ML estimates for known or invented materials.

CsTi3O6 (Cmcm), (130) surface | ML-r²SCAN | γ_surf 0.57 J/m²
Na6Si2S7 (P2_1/c, monoclinic), Si vacancy | ML-HSE06 (remark: further charges may be stable) | (1+/0) defect level above the top of the valence band 1.08 eV
Sr2Mg3Si (Fmmm, orthorhombic), Sr vacancy (V_Sr) diffusion, path: the easiest | ML-r2SCAN on a learned potential's paths | activation energy for migration 0.63 eV
amorphous Hf64Ta30Bi6 oxide | ML-r2SCAN with HSE06's shift (remark: a learned potential made the glass; this method failed a lab check) | estimated Tauc band gap 4.73 eV
cubic ScPd3(100)/rhombohedral B6O(10-11) interface | ML-r2SCAN+rVV10 with HSE06 band edges (remark: this method failed a lab check) | n-type Schottky barrier 1.47 eV
Pt2Ga3/CdSe(10-10) interface | ML-r²SCAN | interface energy 0.71 J/m²
ScNiGa2/ZnTe(001) interface | ML-r²SCAN | interface energy 0.42 J/m²
K2Ba2NpO6 (C2/m, monoclinic) | ML-HSE06 | electronic dielectric constant 3.12
W (Im-3m, cubic), isolated Si solute atom | ML-r²SCAN | solution energy relative to the elemental solute 0.53 eV
CaLaCsHgO4 (P2/c, monoclinic) | ML-r²SCAN | modulus of rigidity 21.3 GPa
Hf2Zr5P3Pd3Au3 (P6/mmm, hexagonal) | ML-r²SCAN | plasma frequency 2.78 eV
C12H12VN10O2 (Aea2, orthorhombic) | ML-r2SCAN+rVV10 | electron effective mass 10.7 mₑ
BaZr8Sn7Te24 (Pmmm) | ML-r2SCAN+rVV10 | estimated band-gap energy 0.00 eV
K3Y2ScS6 (C2, monoclinic), S vacancy | ML-r2SCAN+rVV10 with HSE06 band edges (remark: further charges may be stable) | (0/1-) defect level above the top of the valence band 3.26 eV
amorphous Ge75Y25 oxide | ML-r2SCAN+rVV10 (remark: a learned potential made the glass) | ΔE_f -2.22 eV per atom
amorphous Zr45Ge35Ir20 oxide | ML-r2SCAN with HSE06's shift (remark: a learned potential made the glass; this method failed a lab check) | estimated Tauc band gap 4.36 eV
glassy Mg0.65Si0.35OxNy (N/(N+O) = 0.4) | an ML model of a learned potential | mass density 2.86 g/cm^3
VAu4 (I4/m, tetragonal) | ML-GGA-PBEsol | ρ(300 K) 37.0 uOhm cm
Hf2Ge (10-10) (P6_3/mmc, hexagonal) | ML-r²SCAN | electron work function 3.87 eV
Ta7W8PtC16 (21-1) (P-1, triclinic) | ML-r²SCAN | electron work function 4.05 eV
SrCa8Bi3As3 (Ima2, orthorhombic) | ML-r2SCAN+rVV10 and HSE06 | total (electronic + ionic) dielectric constant 17.4
CaAu5Zn2 (Immm) | ML-r²SCAN | modulus of rigidity 19.8 GPa
C3H9IN6O (P-1, triclinic), B incorporated on the O sublattice, in the growth that favours it most | ML-r2SCAN with HSE06 band edges (remark: further charges may be stable) | formation energy with the Fermi level at midgap 4.59 eV
InGaAs (In fraction 0.875)/Si heterojunction on InP(001) | ML-HSE06 + spin-orbit coupling (remark: this method failed a lab check) | conduction-band offset (second layer minus the first layer) 0.01 eV